Machine-learning estimates, not calculations

crystal & case & method & result \\
\hline
romarchite (SnO) & nearest-neighbor pair of fluorine substituting for oxygen and beryllium on the tin site & ML-estimated HSE06 & charge-neutral pair binding energy 0.59 eV \\
monoclinic HfO2 & nearest-neighbor pair of a P_O substitution and a C_Hf substitution & ML-predicted HSE06 & defect-pair binding energy for C_Hf(-4) + P_O(-1) → C_Hf–P_O(-5) 0.81 eV \\